These calculated values have been blurred a little, so none is exact

approximate HSE06 predicts that the La_Hf-Nb_Hf pair in m-HfO2 has a complex binding energy, La_Hf(-1) + Nb_Hf(-1) → La_Hf–Nb_Hf(-2) of -0.24 eV.
approximate HSE06 predicts that In on the Ga sublattice adjacent to Fe at a site normally held by Ga in wurtzite GaN has a binding energy (positive if they attract) (Fe_Ga(0) + In_Ga(0) → Fe_Ga–In_Ga(0)) of 0.35 eV.
approximate HSE06 predicts that substitutional As on the Si site as a nearest neighbour of a single Cl interstitial in silicon has a +2/0 charge-state transition energy above the VBM of 0.58 eV.
approximate HSE06 predicts that a complex of a Ta atom occupying a Hf site and Y at a Hf site in Hf0.5Zr0.5O2 in hafnia's polar orthorhombic form, with Hf and Zr in alternate (001) planes (remark: some electrons of Ta_Hf–Y_Hf(-4) may be the host's own) has a ε(-1/-4) measured down from the conduction band edge of 0.78 eV.
approximate HSE06 predicts that substitutional B on the Ga site next to substitutional Cu on the Ga site in zinc-blende GaAs has a transition level above valence band (-1/-2) of 0.38 eV.
approximate HSE06 gives interstitial Ge [0] in Si3N4 (β-phase) an energy barrier for diffusion (excluding formation) (along [0 0 1]) of 0.03 eV.
approximate HSE06 predicts that a missing N atom in w-AlN has a ε(-1/-2) − E_V of 4.98 eV.
approximate HSE06 gives the Be_C-S_C complex in diamond a binding energy (positive if they attract) (Fermi level at mid-gap) of 5.95 eV.
approximate HSE06 gives substitutional Ge on the Si site next to a single C interstitial in 4H-SiC a 0/-1 ionization level above the VBM of 1.73 eV.
approximate HSE06 predicts that the Al_Si-Ga_Si pair in alpha-quartz SiO2 has a location of ε(0/-1) above the valence band edge of 0.87 eV.
approximate r2SCAN predicts that the -2 state of Ge_Al with a neighbouring V_Al in θ-Al2O3 has an activation energy for migration (along [0 1 0]) of 2.96 eV.